Estimated by a model fitted to DFT

According to ML-HSE06, Ga-site Ni with an adjacent Ga vacancy carrying total charge -2 in GaN (wurtzite) has an energy barrier for diffusion (excluding formation) of 2.35 eV.
According to ML-estimated HSE06, P occupying one O site paired with the Fe-on-Al substitution at nearest-neighbour distance in alpha-Al2O3 has a binding energy (positive if they attract) (Fermi level at the conduction band's bottom) of -0.23 eV.
According to ML-HSE06, P on the Si site next to interstitial Cu in 4H-SiC (remark: shallow levels aren't counted) has a charge transition level (+2/+1) below the conduction band minimum of 1.12 eV.
According to ML-predicted r2SCAN, S(i)^0 in La2O3 (hexagonal) has an energy barrier for diffusion (excluding formation) of 0.9 eV.
At the ML-estimated HSE06 level, the P_Zr-Sc_Zr pair in monoclinic ZrO2 [P21/c] (remark: shallow levels aren't counted) shows a transition level above valence band (-2/-4) of 5.07 eV.
According to estimated HSE06, the nearest-neighbour pair of substitutional P on the O site and a vacancy left by a missing Hf atom in monoclinic HfO2 [P21/c] (remark: shallow levels aren't counted) has a E(-3/-5) − E_VBM of 3.95 eV.
At the ML-HSE06 level, B on the Al site beside As in place of one N atom in 2H-AlN shows a binding energy when E_F lies at mid-gap of 1.19 eV.
At the ML-estimated HSE06 level, a Zn_i interstitial beside Te at an O site in crystalline InGaZnO4, with Ga and Zn ordered in rows shows a Fermi-level-dependent binding energy at mid-gap of 0.49 eV.
At the ML-HSE06 level, the Y_Si-Na_i complex in silicon (remark: shallow levels aren't counted) shows a +2/+1 level relative to the VBM of 0.01 eV.
At the surrogate HSE06 level, magnesium on the silicon site paired with a Na_Si substitution in beta-Si3N4 [P63/m] shows a binding energy (positive if they attract) (between neutral defects) of 1.97 eV.
According to ML-predicted HSE06, a complex of indium at a germanium site and tellurium in place of one germanium atom in germanium has a pair binding energy (In_Ge(-1) + Te_Ge(+2) → In_Ge–Te_Ge(+1)) of 0.89 eV.
According to ML-predicted HSE06, a P atom occupying a N site paired with a Sr atom occupying a B site in h-BN [P63/mmc] (remark: shallow levels aren't counted) has a transition level above valence band (+1/0) of 2.5 eV.
According to ML-estimated r2SCAN, Hf_i with charge +2 in zinc-blende CdTe has a long-range migration barrier of 1.2 eV.